formula, space group, case, functional, remark, result
Ca6 Fe4 O24 Re3 Ti3, "P-1, no. 2", -, ML-r²SCAN+U, -, conduction-band effective mass 2.60 m_e
As1 Bi1 O6 Zn2, "Cmc2_1, no. 36", Zn_Bi, ML-r²SCAN with HSE06 band edges, further charges may be stable, E(0/−1) - E_VBM 1.33 eV